## BaGe in Cmcm, orthorhombic
ML-r²SCAN results
resistivity at 300 K: 66 μΩ cm

## NiCaSb in Pnma, orthorhombic
ML-r²SCAN results
resistivity at 300 K: 32.4 μΩ cm

## VFe8 in I4/mmm, tetragonal
ML-GGA-PBEsol results
resistivity at 300 K: 18.3 μΩ cm

## BeFe3Si2 in P-3m1, trigonal
ML-r²SCAN results
resistivity at 300 K: 11.9 μΩ cm